Estimates, from a fitted model

Columns: ML-estimated band-gap energy [eV]; ML-estimated highest phonon frequency [cm⁻¹]; ML-estimated average volume per atom [Å³ per atom]; ML-estimated ΔH_f [eV/atom]; ML-estimated ε_∞
Cu₃Sn₀.₃₉Sb₀.₆₁S₄ is 0.92, 359, 19.5, -0.33, 9.2
Li₀.₈₄Ag₀.₁₆InSe₂ is 1.97, 335, 25, -0.88, 5.9
GeS₄Zn₂ is 3.12, 401, 21, -0.79, 5.4
Rb₀.₈Cs₁.₂CuCl₂Br₂ is 1.84, 312, 33, -1.57, 3.26
Sb₁.₉₄As₀.₀₆Ir is 0.71, 247, 22, -0.40, 21.3
NaVBi₄As₃O₁₄ is 2.46, 880, 14.8, -1.56, 4.66
BeV₂O₆ is 2.34, 1112, 12.4, -2.46, 4.17
EuS₂ is 1.57, 336, 22, -1.84, 8.3
Cs₂Au₄Se₃ is 2.33, 256, 32, -0.55, 5.4
Cu₀.₄₂Bi₂Se₂.₈₅S₀.₁₅ is 0.63, 212, 27, -0.32, 17.0
Al4CdIn6CoSe17 is 1.89, 371, 27, -0.77, 6.1
In4SiS4 is 1.71, 500, 25, -0.58, 9.2
Ta₀.₃Nb₀.₇BiO₄ is 2.96, 909, 13.6, -2.25, 5.9
Al₀.₉Ga₀.₁As₀.₀₈P₀.₉₂ is 2.36, 465, 21, -0.74, 7.6
K₂BaTa₁.₈Nb₀.₂O₇ is 3.61, 847, 14.8, -2.99, 3.94
CsHgSbO3 is 2.91, 693, 22, -1.28, 3.86